formula & space group & theory & compression modulus [GPa] \\
\hline
caesium hexachloromolybdate(IV) & I4/mmm & ML-r2SCAN meta-GGA & 11.6 \\